Mg0.25Zn0.75O/ZnO heterostructure on a (0001) In0.125Ga0.875N substrate
functional: ML-HSE06 + SOC
remark: this method failed a lab check
hole barrier from the first layer into the second: -0.21 eV

MgS/In0.25Al0.75As0.125P0.875 heterostructure on a (001) Si0.59375Ge0.40625 substrate
functional: ML-HSE06 + SOC
remark: this method failed a lab check
hole barrier from the first layer into the second: -1.92 eV

In0.5Ga0.5As0.4375P0.5625/AlAs0.375Sb0.625 heterostructure on a (110) GaP substrate
functional: ML-HSE06 + SOC
remark: this method failed a lab check
hole barrier from the first layer into the second: -0.53 eV

Si0.625Ge0.3125Sn0.0625/AlAs0.1875P0.8125 on InP(001)
functional: ML-HSE06 + SOC
remark: this method failed a lab check
hole barrier from the first layer into the second: 0.84 eV

InP/In0.1875Ga0.8125As heterostructure on a (001) GaSb substrate
functional: ML-HSE06 + SOC
remark: this method failed a lab check
hole barrier from the first layer into the second: -0.51 eV

In0.3125Ga0.6875P/Al0.9375Ga0.0625P heterostructure on a (001) Cd0.4375Mg0.5625S substrate
functional: ML-HSE06 + SOC
remark: this method failed a lab check
hole barrier from the first layer into the second: 0.43 eV

In0.25Ga0.75Sb/In0.5625Al0.4375As0.9375Sb0.0625 on In0.125Al0.875Sb(001)
functional: ML-HSE06 + SOC
remark: this method failed a lab check
hole barrier from the first layer into the second: 0.52 eV

In0.5Ga0.5P/AlP heterostructure on a (001) AlP substrate
functional: ML-HSE06 + SOC
remark: this method failed a lab check
hole barrier from the first layer into the second: 0.78 eV

In0.6875Al0.3125As0.9375Sb0.0625/GaAs0.5Sb0.5 heterostructure on a (110) Si0.5Ge0.5 substrate
functional: ML-HSE06 + SOC
remark: this method failed a lab check
hole barrier from the first layer into the second: -0.39 eV

In0.1875Al0.3125Ga0.5As/GaAs on GaAs(001)
functional: ML-HSE06 + SOC
remark: this method failed a lab check
hole barrier from the first layer into the second: -0.10 eV

In0.3125Al0.5Ga0.1875As0.0625P0.9375/AlP0.625Sb0.375 on GaAs(001)
functional: ML-HSE06 + SOC
remark: this method failed a lab check
hole barrier from the first layer into the second: -0.67 eV

In0.5Al0.0625Ga0.4375As/GaAs0.8125P0.1875 heterostructure on a (001) In0.125Ga0.875As substrate
functional: ML-HSE06 + SOC
remark: this method failed a lab check
hole barrier from the first layer into the second: 0.11 eV